A fitted model's guesses (not first-principles results)

Compound, Functional, Interfacial energy γ [J m⁻²]
AlSb(001) with a ZrPd₃ overlayer, ML-DFT (r2SCAN), 0.63